Rough figures, taken from calculations and perturbed at random.

Entry for the (O_N–Sn_Ga) defect complex in wurtzite GaN (No. 186): approximate HSE06 hybrid DFT binding energy of the complex for neutral pair from neutral constituents (positive means attraction) = 1.2 eV.
For the (Mg_Ga–N_As) defect complex in zinc blende GaAs (No. 216), we find the approximate HSE06 hybrid DFT binding energy of the complex for neutral pair from neutral constituents (positive means attraction) to be about 0.67 eV.
For the binding energy of the complex for neutral pair from neutral constituents (positive means attraction) of the (Nb_W–P_Se) defect complex in 2H-WSe2 (No. 194), approximate HSE06 hybrid DFT yields about 0.22 eV.
Checked the approximate HSE06 hybrid DFT binding energy of the complex for neutral pair from neutral constituents (positive means attraction) for the (Y_Al–Zn_Al) defect complex in alpha-Al2O3 (No. 167) and got 0.25 eV.
This section concerns the (Au_Si–Bi_Si) defect complex in c-Si, whose binding energy of the complex for neutral pair from neutral constituents (positive means attraction) in approximate HSE06 hybrid DFT is about 0.7 eV.
Entry for the (Al_Ga–O_i) defect complex in monoclinic Ga2O3: approximate HSE06 hybrid DFT binding energy of the complex for neutral pair from neutral constituents (positive means attraction) = about 0.1 eV.
